Estimates from a network trained on simulations (not simulated directly):

* BaSnO3 (space group Pm-3m), Rb on Ba's site: ML-r2SCAN with HSE06 band edges (remark: further charges may be stable) (-1/0) thermodynamic transition level above the valence band edge 0.52 eV
* RbZnSb (space group P-6m2), Ge on Sb's site: ML-r2SCAN with HSE06 band edges (remark: further charges may be stable) (-1/0) thermodynamic transition level above the valence band edge 0.25 eV
* Zn2MgSe3 (space group Cc, #9), nitrogen dopant on a selenium site: ML-r2SCAN with HSE06 band edges (remark: further charges may be stable) (-1/0) thermodynamic transition level above the valence band edge 0.26 eV
* AlSi4As (space group Pmn21, #31), vacancy on the silicon sublattice: ML-r2SCAN with HSE06 band edges (remark: further charges may be stable) (-1/0) thermodynamic transition level above the valence band edge 0.66 eV
* As2O5 (space group Cc, #9), carbon dopant on an arsenic site: ML-DD-RSH-CAM (remark: further charges may be stable) (-1/0) thermodynamic transition level above the valence band edge 2.96 eV
* WTe2 (space group P63/mmc, #194), thulium dopant on a tungsten site: ML-HSE (remark: further charges may be stable; 4f levels left out) (-1/0) thermodynamic transition level above the valence band edge 0.40 eV
* AlN (space group P63mc, #186), titanium dopant on an aluminum site: ML-HSE (remark: further charges may be stable) (-1/0) thermodynamic transition level above the valence band edge 5.04 eV
* Mg2SrAs2 (space group P-3m1, #164), germanium dopant on an arsenic site: ML-r2SCAN with HSE06 band edges (remark: further charges may be stable) (-1/0) thermodynamic transition level above the valence band edge 0.61 eV
* ZrF4 (space group P21/c, #14), oxygen dopant on a fluorine site: ML-HSE (remark: further charges may be stable) (-1/0) thermodynamic transition level above the valence band edge 3.56 eV
* Cu2CdSiTe2S2 (space group Fmm2), Cu vacancy: ML-r2SCAN+rVV10 with HSE06 band edges (remark: further charges may be stable) (-1/0) thermodynamic transition level above the valence band edge 0.03 eV
* BaSi4O9 (space group P321, #150), iron dopant on a silicon site: ML-r2SCAN with HSE06 band edges (remark: further charges may be stable) (-1/0) thermodynamic transition level above the valence band edge 2.18 eV
* LuSiO5B (space group P21/c, #14), vacancy on the boron sublattice: ML-r2SCAN with HSE06 band edges (remark: further charges may be stable) (-1/0) thermodynamic transition level above the valence band edge 2.34 eV